Estimated by a model fitted to DFT

4H-silicon carbide (space group P6_3mc), N_i-Sc_Si complex by surrogate hybrid DFT (HSE06) → binding energy of the complex for Sc_Si (q = -1) + N_i (q = +1) ⇌ (Sc_Si-N_i) (q = 0) (positive = bound) 1.2 eV
MgO (magnesia) (space group Fm-3m), Ga_O-Cl_O complex by estimated hybrid DFT (HSE06) (remark: shallow levels aren't counted) → ε(2+/+) − E_v 2.84 eV
beta-silicon nitride (space group P6_3/m), Va_N-As_N complex by ML-hybrid DFT (HSE06) (remark: shallow levels aren't counted) → ε(−/2−) − E_v 4.91 eV
h-BN (space group P63/mmc), O on N's site next to Zr on B's site by ML-estimated hybrid DFT (HSE06) (remark: shallow levels aren't counted) → ε(2+/+) − E_v 1.96 eV
fluorite-type cobalt disilicide (space group Fm-3m), migration of the Al_Si–Va_Si pair by ML-estimated DFT (r2SCAN) → migration barrier 1.95 eV
monoclinic hafnia (space group P2_1/c), W_i migration, charge state +3 by estimated hybrid DFT (HSE06) → migration barrier 2.89 eV
Ga2O3 (space group C2/m), Se migration by the interstitial mechanism, β-phase, charge +2 by ML-estimated hybrid DFT (HSE06) → migration barrier 0.64 eV
cubic indium(III) oxide, H_i-Cu_i complex by ML-predicted hybrid DFT (HSE06) → binding energy of the complex for Cu_i (q = +2) + H_i (q = +1) ⇌ (Cu_i-H_i) (q = +3) (positive = bound) -0.56 eV
zinc-blende gallium(III) arsenide, Be_Ga-As_Ga complex by estimated hybrid DFT (HSE06) (remark: shallow levels aren't counted) → ε(0/−) − E_v 1.09 eV
diamond-cubic germanium, vanadium interstitial neighboring a vanadium interstitial by ML-estimated hybrid DFT (HSE06) → binding energy of the complex for neutral defects (positive = bound) 1.3 eV
rutile germania (space group P4_2/mnm), Na_i-N_O complex by estimated hybrid DFT (HSE06) → binding energy of the complex for N_O (q = +5) + Na_i (q = +1) ⇌ (N_O-Na_i) (q = +6) (positive = bound) -1.12 eV
low quartz (silicon dioxide), K_i-Cu_i complex by estimated hybrid DFT (HSE06) (remark: shallow levels aren't counted) → ε(0/2−) − E_v 7.54 eV
cubic zinc(II) selenide, Cl_i-Ti_Zn complex by ML-predicted hybrid DFT (HSE06) → binding energy of the complex for Ti_Zn (q = +1) + Cl_i (q = -1) ⇌ (Ti_Zn-Cl_i) (q = 0) (positive = bound) 0.79 eV
diamond-cubic silicon (space group Fd-3m), Ba_i migration, charge state +2 by surrogate DFT (r2SCAN) → migration barrier 1.4 eV
rhombohedral LAO (space group R-3c), N_i migration, charge state +3 by ML-predicted DFT (r2SCAN) → migration barrier 0.92 eV
wurtzite GaN (space group P63mc), vacancy of Ga next to interstitial Na by ML-hybrid DFT (HSE06) → binding energy of the complex for Va_Ga (q = -1) + Na_i (q = +1) ⇌ (Va_Ga-Na_i) (q = 0) (positive = bound) 1.72 eV
corundum aluminum oxide (space group R-3c), Te_i migration, charge state 0 by ML-predicted hybrid DFT (HSE06) → migration barrier 1.7 eV
cubic ZnTe, B on Zn's site next to a vacancy of Zn by estimated hybrid DFT (HSE06) → binding energy of the complex for E_F at the CBM (positive = bound) 0.4 eV
diamond-cubic carbon (space group Fd-3m), Si_i migration, charge state +4 by ML-estimated DFT (r2SCAN) → migration barrier 2.74 eV
sinoite (disilicon dinitride oxide), Na_i-H_i complex by estimated hybrid DFT (HSE06) (remark: shallow levels aren't counted) → ε(0/2−) − E_v 6.22 eV
wurtzite beryllia (space group P6_3mc), migration of the S_O–Va_O pair, charge state 0 by ML-predicted DFT (r2SCAN) → migration barrier 5.18 eV
monoclinic zirconium dioxide (space group P2_1/c), C_i-Ti_Zr complex by surrogate hybrid DFT (HSE06) → binding energy of the complex for neutral defects (positive = bound) 0.88 eV
bixbyite yttria, Ni_i-P_Y complex by ML-hybrid DFT (HSE06) → binding energy of the complex for P_Y (q = 0) + Ni_i (q = 0) ⇌ (P_Y-Ni_i) (q = 0) (positive = bound) 1.39 eV
fluorite calcium fluoride, F_i-Sc_Ca complex by surrogate hybrid DFT (HSE06) (remark: shallow levels aren't counted) → E_c − ε(+/0) 8.12 eV
SnO2 (space group P42/mnm), Fe migration by the vacancy mechanism, rutile, on Sn's site, paired with a vacancy of Sn, charge 0 by ML-predicted DFT (r2SCAN) → migration barrier 3.09 eV
rutile (titania), Li_i-Y_Ti complex by estimated hybrid DFT (HSE06) → binding energy of the complex for neutral defects (positive = bound) 3.02 eV
wurtzite aluminum nitride, Ga_Al-Fe_Al complex by ML-hybrid DFT (HSE06) → binding energy of the complex for Fe_Al (q = -1) + Ga_Al (q = 0) ⇌ (Fe_Al-Ga_Al) (q = -1) (positive = bound) -0.01 eV
zinc-blende aluminum arsenide, Fe_Al-Cu_Al complex by estimated hybrid DFT (HSE06) → binding energy of the complex for Cu_Al (q = 0) + Fe_Al (q = 0) ⇌ (Cu_Al-Fe_Al) (q = 0) (positive = bound) 0.26 eV
cubic zinc sulphide, Si_Zn-Cl_S complex by estimated hybrid DFT (HSE06) → binding energy of the complex for Cl_S (q = +1) + Si_Zn (q = +2) ⇌ (Cl_S-Si_Zn) (q = +3) (positive = bound) -1.24 eV
InGaZnO4 (IGZO) (space group P2/m), Re_In-B_In complex, an ordered alloy by estimated hybrid DFT (HSE06) (remark: shallow levels aren't counted) → ε(2+/+) − E_v 2.28 eV
molybdenite (molybdenum disulphide) (space group P6_3/mmc), H_i-Mo_S complex by ML-hybrid DFT (HSE06) (remark: shallow levels aren't counted) → ε(0/−) − E_v 1.19 eV
3C-gallium(III) phosphide, Li_i-Ge_Ga complex by ML-estimated hybrid DFT (HSE06) → binding energy of the complex for Ge_Ga (q = +1) + Li_i (q = +1) + 2 e⁻ ⇌ (Ge_Ga-Li_i) (q = 0) (positive = bound) -0.04 eV